Surrogate-model predictions

crystal, method, remark, separation work [J/m²]
β-Ta2N(10-10) grown on cubic BeS(110), ML-estimated r2SCAN+rVV10, this method failed a lab check: work of separation, 1.89